Estimated by a model fitted to DFT

monoclinic HfO2 (space group P21/c), Al on Hf's site next to a vacancy of Hf; surrogate HSE06; pairing energy (isolated defects minus complex) for (Al_{Hf}-V_{Hf})^{5-} formed from Al_{Hf}^{1-} + V_{Hf}^{4-}: -0.01 eV
ZnGaInO4 (space group P2/m), hydrogen–tin complex (H_{i}–Sn_{In}), long-range-ordered alloy; ML-HSE06; pairing energy (isolated defects minus complex) for EF = Ev + Eg/2: -0.39 eV
diamond-cubic Ge (space group Fd-3m), carbon–ruthenium complex (C_{i}–Ru_{Ge}); ML-predicted HSE06; pairing energy (isolated defects minus complex) for neutral pair from neutral constituents: 1.46 eV
sapphire (Al2O3), yttrium–sodium complex (Y_{Al}–Na_{Al}); estimated HSE06; pairing energy (isolated defects minus complex) for (Na_{Al}-Y_{Al})^{2-} formed from Na_{Al}^{2-} + Y_{Al}^{0}: 0.17 eV
anatase (TiO2), sodium–carbon complex (Na_{Ti}–C_{Ti}); ML-HSE06; pairing energy (isolated defects minus complex) for (C_{Ti}-Na_{Ti})^{1-} formed from C_{Ti}^{0} + Na_{Ti}^{1-}: 1.3 eV
zinc-blende GaP (space group F-43m), yttrium–copper complex (Y_{Ga}–Cu_{Ga}); estimated HSE06; pairing energy (isolated defects minus complex) for neutral pair from neutral constituents: 0.2 eV
quartz-type GeO2, magnesium–beryllium complex (Mg_{Ge}–Be_{Ge}); ML-HSE06; pairing energy (isolated defects minus complex) for (Be_{Ge}-Mg_{Ge})^{2-} formed from Be_{Ge}^{1-} + Mg_{Ge}^{1-}: 0.9 eV
cubic Sc2O3, bromine–beryllium complex (Br_{O}–Be_{Sc}); ML-HSE06; pairing energy (isolated defects minus complex) for (Be_{Sc}-Br_{O})^{0} formed from Be_{Sc}^{1-} + Br_{O}^{1+}: 1.79 eV
alpha-BeO, zirconium–copper complex (Zr_{Be}–Cu_{Be}); estimated HSE06; pairing energy (isolated defects minus complex) for (Cu_{Be}-Zr_{Be})^{1-} formed from Cu_{Be}^{1-} + Zr_{Be}^{0}: 0.85 eV
α-CaF2, titanium–sodium complex (Ti_{Ca}–Na_{Ca}); ML-HSE06; pairing energy (isolated defects minus complex) for (Na_{Ca}-Ti_{Ca})^{0} formed from Na_{Ca}^{1-} + Ti_{Ca}^{1+}: 0.53 eV
HfSiO4 (space group I41/amd), silicon–beryllium complex (Si_{Hf}–Be_{Si}); surrogate HSE06; pairing energy (isolated defects minus complex) for EF = Ev + Eg/2: 0.69 eV
wurtzite GaN (space group P63mc), Cd on Ga's site next to Ti on Ga's site; ML-predicted HSE06; pairing energy (isolated defects minus complex) for neutral pair from neutral constituents: 3.05 eV
monoclinic ZrO2 (space group P21/c), molybdenum–barium complex (Mo_{Zr}–Ba_{Zr}); ML-estimated HSE06; pairing energy (isolated defects minus complex) for (Ba_{Zr}-Mo_{Zr})^{3+} formed from Ba_{Zr}^{1+} + Mo_{Zr}^{2+}: -0.21 eV
β-Si3N4, niobium–indium complex (Nb_{Si}–In_{Si}); ML-predicted HSE06; pairing energy (isolated defects minus complex) for n-type limit, EF = Ec: -0.59 eV
4H-SiC (space group P63mc), Ru on C's site next to Ti on Si's site; ML-HSE06; pairing energy (isolated defects minus complex) for (Ru_{C}-Ti_{Si})^{1-} formed from Ru_{C}^{1-} + Ti_{Si}^{0}: 1.14 eV
A-La2O3, chlorine–zinc complex (Cl_{i}–Zn_{La}); ML-HSE06; pairing energy (isolated defects minus complex) for neutral pair from neutral constituents: 2.55 eV
diamond cubic Si (space group Fd-3m), scandium–gold complex (Sc_{Si}–Au_{Si}); ML-estimated HSE06; pairing energy (isolated defects minus complex) for neutral pair from neutral constituents: 1.75 eV
cubic Y2O3 (space group Ia-3), zinc–scandium complex (Zn_{Y}–Sc_{Y}); ML-predicted HSE06; pairing energy (isolated defects minus complex) for n-type limit, EF = Ec: -0.02 eV
zircon (ZrSiO4), nitrogen–arsenic complex (N_{i}–As_{O}); surrogate HSE06; pairing energy (isolated defects minus complex) for (As_{O}-N_{i})^{7+} formed from As_{O}^{5+} + N_{i}^{2+}: -1.24 eV
zinc-blende Si0.5Ge0.5, carbon–gold complex (C_{i}–Au_{Ge}), long-range-ordered alloy; surrogate HSE06; pairing energy (isolated defects minus complex) for (Au_{Ge}-C_{i})^{1-} formed from Au_{Ge}^{1-} + C_{i}^{0}: 1.25 eV
zinc-blende GaAs (space group F-43m), zinc–carbon complex (Zn_{Ga}–C_{Ga}); ML-estimated HSE06; pairing energy (isolated defects minus complex) for neutral pair from neutral constituents: 1.69 eV
zincite (ZnO), magnesium–germanium complex (Mg_{Zn}–Ge_{Zn}); ML-HSE06; pairing energy (isolated defects minus complex) for n-type limit, EF = Ec: -0.01 eV
C (space group Fd-3m), platinum–arsenic complex (Pt_{C}–As_{C}); ML-predicted HSE06; pairing energy (isolated defects minus complex) for p-type limit, EF = Ev: -1.31 eV
monoclinic Ga2O3, nickel–potassium complex (Ni_{i}–K_{Ga}); ML-estimated HSE06; pairing energy (isolated defects minus complex) for (K_{Ga}-Ni_{i})^{1-} formed from K_{Ga}^{2-} + Ni_{i}^{1+}: 1.18 eV